Machine-learning estimates, not calculations

Crystal & Method & Remark & Work of separation [J/m²] \\
\hline
hexagonal Nb$_{3}$Te$_{4}$(10-10) on a rhombohedral germanium telluride (11-20) substrate & ML-r2SCAN+rVV10 & this method failed a lab check: work of separation & 1.01 \\
cubic germanium(100) on a tetragonal strontium molybdate (101) substrate & ML-r2SCAN+rVV10 & - & 0.39 \\
orthorhombic Nb$_{5}$B$_{6}$(010) on a hexagonal hafnium diboride (10-11) substrate & ML-r2SCAN+rVV10 & - & 4.12 \\
trigonal hafnium diselenide (0001) on a tetragonal K$_{2}$HgO$_{2}$(001) substrate & ML-r2SCAN+rVV10 & - & 0.28 \\
hexagonal InGaO$_{3}$(11-20) on an antiferroelectric lead zirconate (001) substrate & ML-r2SCAN+rVV10 & - & 1.99 \\
orthorhombic SrCaSn(001) on an orthorhombic AlGaN$_{2}$(100) [wurtzite (11-20)] substrate & ML-r2SCAN+rVV10 & - & 1.41 \\
tetragonal Ba$_{2}$ZnN$_{2}$(101) on a tetragonal Ga$_{2}$AsP(100) [zincblende (110)] substrate & ML-r2SCAN+rVV10 & - & 0.52 \\
hexagonal titanium monoselenide (10-10) on a tetragonal copper dialuminide (110) substrate & ML-r2SCAN+rVV10 & - & 1.14 \\